Machine-learning estimates, not calculations

titanium ditelluride (0001)/terbium(0001) interface; surrogate r2SCAN+rVV10; work of separation 2.05 J/m²
lead(111)/Pt$_3$Te$_4$(0001) interface; surrogate r2SCAN+rVV10; work of separation 0.73 J/m²
Pmmn CuTe(001) on P6/mmm LaCu2(10-11); surrogate r2SCAN+rVV10; work of separation 1.46 J/m²
FeNi(100)/cuprous chromite (1$\bar{1}$02) interface; surrogate r2SCAN+rVV10 (remark: this method failed a lab check: work of separation); work of separation 1.58 J/m²
titanium(0001) in contact with rock salt-structured titanium carbide (001); surrogate r2SCAN+rVV10 (remark: this method has passed no lab check, and failed one on pairs that react); work of separation 3.93 J/m²
P42/nmc ZrO2(001) on P-1 HfZrO4(001) [baddeleyite (001)]; surrogate r2SCAN+rVV10; work of separation 3.55 J/m²
Pbam Ru5Si3(010) on P42/mbc SeO2(100); surrogate r2SCAN+rVV10 (remark: this method failed a lab check: work of separation); work of separation 0.93 J/m²
copper(100)/Ru$_5$Si$_3$(010) interface; surrogate r2SCAN+rVV10; work of separation 3.62 J/m²
Tl(0001) on GeO2(101) (rutile structure); surrogate r2SCAN+rVV10 (remark: this method failed a lab check: a work of adhesion's change between two substrates); work of separation 0.84 J/m²
Mo$_3$B$_2$(201)/thorium monophosphide (100) interface; surrogate r2SCAN+rVV10; work of separation 2.44 J/m²
cerium(111) in contact with tugarinovite-structured molybdenum dioxide (100); surrogate r2SCAN+rVV10 (remark: this method has passed no lab check, and failed one on pairs that react); work of separation 2.93 J/m²
divanadium carbide (110)/lithium triborate (100) interface; surrogate r2SCAN+rVV10 (remark: this method failed a lab check: work of separation); work of separation 1.71 J/m²
YGa$_2$(0001)/gold(110) interface; surrogate r2SCAN+rVV10; work of separation 3.21 J/m²
nickel diantimonide (010)/Ta$_3$S$_2$(010) interface; surrogate r2SCAN+rVV10; work of separation 0.41 J/m²
ruthenium monosilicide (100)/magnesium silicide (110) interface; surrogate r2SCAN+rVV10; work of separation 2.45 J/m²
Pm-3m YPt3(111) on Fm-3m Cu(111); surrogate r2SCAN+rVV10; work of separation 3.24 J/m²
P6/mmm NdGa2(10-12) on Fm-3m Al(111); surrogate r2SCAN+rVV10; work of separation 1.9 J/m²
I4/mcm Hf2Si(211) on R-3m Ti5Al2C3(0001); surrogate r2SCAN+rVV10; work of separation 4 J/m²
Fddd TiGe2(111) on Pmc21 AlGaN2(010) [wurtzite (10-10)]; surrogate r2SCAN+rVV10 (remark: this method failed a lab check: work of separation); work of separation 1.54 J/m²
barium hydride bromide (001)/t-HfO$_2$(001) interface; surrogate r2SCAN+rVV10; work of separation 0.35 J/m²
indium monosulfide (101)/thorium(IV) nitride (01$\bar{1}$5) interface; surrogate r2SCAN+rVV10; work of separation 0.86 J/m²
hafnium tritelluride (001)/strontium titanate (100) interface; surrogate r2SCAN+rVV10 (remark: this method failed a lab check: work of separation); work of separation 0.54 J/m²
hexagonal cobalt(0001)/ScRh$_3$(111) interface; surrogate r2SCAN+rVV10; work of separation 4.06 J/m²
ruthenium dioxide (100)/copper indium sulfide (110) interface; surrogate r2SCAN+rVV10 (remark: this method failed a lab check: work of separation); work of separation 0.87 J/m²
C2 Ni5Ge3(100) on F-43m TmNiSb(110); surrogate r2SCAN+rVV10 (remark: this method failed a lab check: work of separation); work of separation 2.7 J/m²
LiZn(110)/SrMg(100) interface; surrogate r2SCAN+rVV10; work of separation 1.46 J/m²
Pm-3m NbRh3(100) on C2/m NbTe2(20-1); surrogate r2SCAN+rVV10; work of separation 2.02 J/m²
technetium(0001)/zinc telluride (111)B interface; surrogate r2SCAN+rVV10 (remark: this method failed a lab check: work of separation); work of separation 2.05 J/m²
aluminum(111) in contact with MnP-structured nickel germanide (111); surrogate r2SCAN+rVV10 (remark: this method has passed no lab check, and failed one on pairs that react); work of separation 2.08 J/m²
NaHoS$_2$(0001)/potassium tetrachloropalladate(II) (100) interface; surrogate r2SCAN+rVV10; work of separation 0.73 J/m²
Mn$_2$Au(001)/niobium tetratelluride (111) interface; surrogate r2SCAN+rVV10; work of separation 2.03 J/m²
P63/mcm Y5Ge3(10-10) on P-3m1 BaMg2As2(10-11); surrogate r2SCAN+rVV10 (remark: this method failed a lab check: work of separation); work of separation 1.39 J/m²